A fitted model's guesses for materials that may not exist.

With ML-r²SCAN, we obtain for a neutral Sc vacancy in Sc5Ru2In4 (space group Pbam) (Sc-rich) an E_f of 2.07 eV.